All values below are estimates from a machine-learned model of what the named method would give, not calculations or measurements. Some random noise has been added.

The ML-predicted r2SCAN value of the energy of segregation (dopant at the optimal interface site minus dopant in the semiconductor) for an extra C atom between lattice sites at an interface site in the a-HfO<sub>2</sub>/Ge(001) stack (remark: an idealized interface; a learned potential made the glass) is -0.80 eV.
The ML-predicted HSE06 data give the total neutral-cluster binding energy for a vacancy decorated with one Bi and one Zn on adjacent substitutional sites in diamond-cubic germanium as 2.8 eV.
In this work, the binding energy E_b (positive = bound) for neutral pair from neutral constituents for As on Si's site next to Be on Si's site in diamond cubic Si (Fd-3m) at the ML-predicted HSE06 level is 1.81 eV.
In the ML-predicted r2SCAN description of an interstitial O atom at the junction of TaRh<sub>3</sub> and Ge(110) (remark: an idealized interface), the energy of segregation (dopant at the optimal interface site minus dopant in the semiconductor) is about -0.8 eV.
If you need the best-site segregation energy for an extra S atom between lattice sites at the interface that Si(111) forms with ZrMo<sub>2</sub> (remark: an idealized interface), ML-predicted r2SCAN gives -2.0 eV.
System: F_{O}–Be_{Ti} in rutile TiO2; functional: ML-predicted HSE06; binding energy (positive if they attract) (between neutral defects): 3.77 eV.
We consider the Ta_i defect added to a monovacancy with four Ge substituted in its first shell in diamond cubic Si (Fd-3m), for which the ML-predicted HSE06 interstitial trapping energy (energy before capture minus energy after, neutral charge states throughout) is about 2.55 eV.
What does ML-predicted r2SCAN give for the dopant segregation energy of the ZrGe<sub>2</sub> (C49)/Ge(110) heterointerface hosting an extra Cr atom between lattice sites (remark: an idealized interface)? -2.2 eV.
Question: For one N atom in an interstitial position at the interface of Ti on SiGe(001) (remark: an idealized interface), what is the segregation energy (negative when the best interface site is more stable than a site inside the semiconductor) in ML-predicted r2SCAN? Answer: -2.1 eV.
